crystal; symmetry; theory; compression modulus [GPa]
KLiBe2F6; C2/c; ML-DFT-r2SCAN; 37.6